{"compound": "cubic HfWZn4", "space_group": "F-43m, #216", "method": "ML-r²SCAN", "magnetization M [μB/atom]": 0.001}
{"compound": "SrAg2GeS4", "space_group": "I222", "method": "ML-r²SCAN", "electron–LO-phonon coupling constant α_e": 1.14}
{"compound": "orthorhombic BiGaO3", "space_group": "Pna21, #33", "method": "ML-r²SCAN", "energy-harvesting figure of merit FOM_max [GPa]": 19.36}
{"compound": "hexagonal YCoIn", "space_group": "P-62m, #189", "method": "ML-r²SCAN", "largest principal plasma frequency [eV]": 2.51}